Machine-learning estimates, not calculations

| compound | space group | case | functional | remark | result |
|---|---|---|---|---|---|
| cubic scandium oxide | Ia-3 | complex formed by hydrogen in an interstitial position and a beryllium dopant on a scandium site | ML-hybrid DFT (HSE06) | shallow levels aren't counted | (0/2−) level relative to the valence band maximum 4.33 eV |
| 4H-silicon carbide | - | complex formed by a sodium dopant on a carbon site and an aluminum dopant on a silicon site | surrogate hybrid DFT (HSE06) | shallow levels aren't counted | (2−/3−) level relative to the valence band maximum 2.95 eV |
| α-quartz SiO2 | P3221 | Mg on Si's site next to Sc on Si's site | surrogate hybrid DFT (HSE06) | shallow levels aren't counted | (+/0) level relative to the valence band maximum 0.46 eV |
| disilicon dinitride oxide | Cmc2₁ | complex formed by nickel in an interstitial position and a niobium dopant on a silicon site | ML-hybrid DFT (HSE06) | shallow levels aren't counted | (−/3−) level relative to the valence band maximum 6.49 eV |
| monoclinic hafnium oxide | - | complex formed by copper in an interstitial position and a fluorine dopant on an oxygen site | surrogate hybrid DFT (HSE06) | shallow levels aren't counted | (3+/2+) level relative to the valence band maximum 2.07 eV |
| 2H-molybdenum disulfide | - | complex formed by a vacant molybdenum site and a hafnium dopant on a molybdenum site | surrogate hybrid DFT (HSE06) | shallow levels aren't counted | (−/2−) level relative to the valence band maximum 0.58 eV |
| ZB indium phosphide | - | complex formed by a gallium dopant on a phosphorus site and a beryllium dopant on an indium site | surrogate hybrid DFT (HSE06) | shallow levels aren't counted | (−/2−) level relative to the valence band maximum 1.29 eV |
| rutile titanium dioxide | - | complex formed by sodium in an interstitial position and an iron dopant on a titanium site | ML-hybrid DFT (HSE06) | shallow levels aren't counted | (2+/+) level relative to the valence band maximum 0.59 eV |
| diamond cubic silicon | - | complex formed by fluorine in an interstitial position and copper in an interstitial position | ML-estimated hybrid DFT (HSE06) | shallow levels aren't counted | (2+/0) level relative to the valence band maximum 0.27 eV |
| IGZO | P2/m | complex formed by nitrogen in an interstitial position and an aluminum dopant on a gallium site, chemically ordered alloy | ML-hybrid DFT (HSE06) | shallow levels aren't counted | (+/0) level relative to the valence band maximum 1.71 eV |
| 2H-tungsten diselenide | - | complex formed by a vacant selenium site and a germanium dopant on a tungsten site | estimated hybrid DFT (HSE06) | shallow levels aren't counted | (0/−) level relative to the valence band maximum 0.27 eV |
| HfZrO4 | Pc | N on O's site next to Zr on Hf's site, an ordered alloy | surrogate hybrid DFT (HSE06) | shallow levels aren't counted | (2+/+) level relative to the valence band maximum 1.77 eV |
| A-type lanthanum oxide | - | complex formed by interstitial lanthanum and a scandium dopant on a lanthanum site | ML-predicted hybrid DFT (HSE06) | shallow levels aren't counted | (3+/2+) level relative to the valence band maximum 4.27 eV |
| α-alumina | - | complex formed by a vacant aluminum site and a rhenium dopant on an aluminum site | surrogate hybrid DFT (HSE06) | shallow levels aren't counted | (+/0) level relative to the valence band maximum 1.59 eV |
| wurtzite aluminum nitride | P6₃mc | complex formed by a tin dopant on an aluminum site and a magnesium dopant on an aluminum site | ML-hybrid DFT (HSE06) | shallow levels aren't counted | (+/0) level relative to the valence band maximum 0.23 eV |
| m-zirconia | - | complex formed by nitrogen in an interstitial position and a vacant zirconium site | ML-hybrid DFT (HSE06) | shallow levels aren't counted | (5−/6−) level relative to the valence band maximum 4.49 eV |